zircon-type CrTmO4 (310) surface
functional: ML-r2SCAN meta-GGA
work function: 5.25 eV

Hf2TaO2N (space group P3121), (10-10) surface
functional: ML-r2SCAN meta-GGA
work function: 3.62 eV

Mo11Hg7HfN7 (110) surface (space group I4mm)
functional: ML-r2SCAN meta-GGA
work function: 4.32 eV

ordered FeSi0.5Ge3.5 (111) surface (space group P4/mmm)
functional: ML-r2SCAN meta-GGA
work function: 4.47 eV

GaTi5 (20-21) surface (space group P-62m)
functional: ML-r2SCAN meta-GGA
work function: 3.86 eV

Hf12Zr15V5Cu3Rh (space group Cmce), (101) surface
functional: ML-r2SCAN meta-GGA
work function: 3.65 eV

GaCoN2 (114) surface (space group P-4m2)
functional: ML-r2SCAN meta-GGA
work function: 4.95 eV

SrCu3Ge2 (space group P6/mmm), (20-21) surface
functional: ML-r2SCAN meta-GGA
work function: 3.44 eV

PdTc3 (10-10) surface (space group P63/mmc)
functional: ML-r2SCAN meta-GGA
work function: 4.69 eV

Fe4TaP2 (201) surface (space group P42/mnm)
functional: ML-r2SCAN meta-GGA
work function: 4.45 eV

Ni2YN2 (310) surface (space group C2/c)
functional: ML-r2SCAN meta-GGA
work function: 3.82 eV

Si9B2Rh15C (space group I4/mmm), (118) surface
functional: ML-r2SCAN meta-GGA
work function: 4.84 eV

Ti3Si5As (20-1) surface (space group C2)
functional: ML-r²SCAN+rVV10
work function: 4.48 eV

Ba2N2I (100) surface (space group C2/c)
functional: ML-r2SCAN meta-GGA
work function: 2.48 eV

Sc3ZrNi (space group C2/m), (010) surface
functional: ML-r2SCAN meta-GGA
work function: 3.46 eV

Ga9Zn2Ca3 (017) surface (space group Immm)
functional: ML-r2SCAN meta-GGA
work function: 3.82 eV